Estimated by a model fitted to DFT

surrogate HSE06 predicts that a Cd atom occupying a Hf site next to substitutional Sr on the Hf sublattice in m-HfO2 (remark: shallow levels aren't counted) has a transition level above valence band (-1/-2) of 1.16 eV.